Estimates for ideal, clean interfaces

ML-predicted r2SCAN+rVV10 gives orthorhombic CuTe(001) on top of cubic ZnTe(110) (remark: this method failed a lab check: work of separation) an ideal work of separation of 0.18 J m⁻².
ML-predicted r2SCAN+rVV10 gives Pbam Y4C5(100) on I4/mmm NbGa3(101) an ideal work of separation of 1.69 J m⁻².
ML-predicted r2SCAN+rVV10 predicts that tetragonal PbClF(001) on top of rhombohedral Ba3Nb2O8(01-12) has an ideal work of separation of 0.48 J m⁻².
ML-predicted r2SCAN+rVV10 predicts that cubic HoTl(111) on top of tetragonal CaHBr(001) (remark: this method failed a lab check: work of separation) has an ideal work of separation of 0.37 J m⁻².
ML-predicted r2SCAN+rVV10 predicts that cubic YbIn(111) on top of cubic ScRh3(100) has an ideal work of separation of 3.43 J m⁻².
ML-predicted r2SCAN+rVV10 predicts that orthorhombic Nb5B6(010) on top of orthorhombic MoGe2(001) has an ideal work of separation of 4.37 J m⁻².
ML-predicted r2SCAN+rVV10 gives cubic Fe(110) on top of tetragonal Mg2NF(101) (remark: this method failed a lab check: work of separation) an ideal work of separation of 0.96 J m⁻².
ML-predicted r2SCAN+rVV10 gives cubic Al(111) on top of cubic Ca3SnO(100) (remark: this method failed a lab check: work of separation) an ideal work of separation of 1.04 J m⁻².
ML-predicted r2SCAN+rVV10 gives orthorhombic Nb2B3(010) on top of cubic V(110) an ideal work of separation of 4.48 J m⁻².
ML-predicted r2SCAN+rVV10 gives tetragonal CuAl2(110) on top of cubic RuAl(111) an ideal work of separation of 5.13 J m⁻².
ML-predicted r2SCAN+rVV10 predicts that hexagonal Zn(10-10) on top of cubic BeS(110) (remark: this method failed a lab check: work of separation) has an ideal work of separation of 0.36 J m⁻².
ML-predicted r2SCAN+rVV10 gives R-3m RbHoSe2(11-20) on R-3m RbDyS2(0001) an ideal work of separation of 0.27 J m⁻².
ML-predicted r2SCAN+rVV10 predicts that hexagonal Cd(10-10) on top of cubic CsAu(110) (remark: this method failed a lab check: work of separation) has an ideal work of separation of 0.75 J m⁻².
ML-predicted r2SCAN+rVV10 predicts that Pm-3m PbTiO3(110) on I-42d CuAlSe2(110) has an ideal work of separation of 1.64 J m⁻².
ML-predicted r2SCAN+rVV10 predicts that cubic MgTe2(100) on top of monoclinic SrSiO3(11-1) has an ideal work of separation of 0.5 J m⁻².
ML-predicted r2SCAN+rVV10 predicts that cubic Fe(100) on top of cubic AuZn(110) has an ideal work of separation of 3.05 J m⁻².